Rough figures, taken from calculations and perturbed at random.

Modelling the Al–Sn complex (Al_Hf–Sn_Hf) in monoclinic HfO2 with approximate PBE0, one finds that the complex binding energy (positive = bound) for (Al_Hf-Sn_Hf)^{3-} formed from Al_Hf^{-} + Sn_Hf^{2-} is about 0.4 eV.
The approximate HSE06 complex binding energy (positive = bound) for neutral defects for N on O's site next to N on O's site in alpha-SnO (P4/nmm) is about 0.07 eV.
Note on P in place of As at the interface of In0.25Ga0.75As on GaAs(001) (1.56×10¹⁴ per cm²): segregation energy E_seg from the GaAs interior with approximate r2SCAN is -0.07 eV.
The approximate HSE06+SOC data give the VBO (InP0.6875Sb0.3125 relative to AlSb) for InP0.6875Sb0.3125/AlSb on InAs0.8125Sb0.1875(001) as about 0.0 eV.
The approximate HSE06+SOC prediction for the electron Schottky barrier shift Δφ_Bn of antimony replacing silicon at site 3 (surrounded by 1 Ti and 4 Si) in atomic plane 2 of sample 17 of an amorphous Ti0.50Si0.50 contact on silicon is about -0.2 eV.
If you need the unrelaxed work of adhesion for the single-layer MoSSe (S side down)/PdBi2 interface, approximate r2SCAN+rVV10 gives about 0.7 J/m^2.
Based on approximate r2SCAN with hybrid band edges, the conduction-edge offset (Ta0.6Ti0.4O1.97N0.22 minus 4H-SiC) for the a-Ta0.6Ti0.4O1.97N0.22/4H-SiC interface (remark: a learned potential made the glass; this method failed a lab check: barrier for electrons) is estimated at about 0.0 eV.
Approximate r2SCAN predicts the migration barrier in all three dimensions for interstitial Mg diffusion in rhombohedral YOF (q=+2) (remark: The lowest form's or the saddle's largest moves, in the smaller cell and then in HSE06, add up to over 0.8 Å, so HSE06's value is less sure) to be 2.97 eV.
The approximate r2SCAN with HSE06 band edges result for the Φ_Bn of the Ga2AsSb(110)–NiAl interface (remark: this method failed a lab check: a barrier's change between two contacts on one III–V crystal; this method failed a lab check: a barrier's change between two nitrides or other such compounds on Si or Ge) is -0.1 eV.
At the approximate r2SCAN (Ansatz, on a learned potential's structure, mesh ang: 24, spin orbit: True) level, the E_seg per defect for the Cl-doped Ir Σ11(332) grain boundary (loose and tight sites both substituted) is -3.00 eV.
Method: approximate HSE06; property: complex binding energy (positive = bound) for neutral defects; structure: Nb on Hf's site next to Sn on Hf's site in monoclinic HfO2 (P21/c); value: -0.29 eV.
